crystal, space group, theory, ε2 at 3 eV excluding the intraband (Drude) term
LaHfFe2, Amm2, ML-r2SCAN, 15.1
NiSn2Rh3, P31m, ML-r2SCAN, 11.7
NaSr2Ta8C3N6, Pmm2, ML-r2SCAN, 9.5
CaAu7Al5, Imm2, ML-r2SCAN, 10.7